# Machine-learning estimates for materials that may not exist (not calculations)

ML-r²SCAN run on Bi2Ge2O7 (Fd-3m), neutral O vacancy, O-rich finished: defect formation energy = 3.67 eV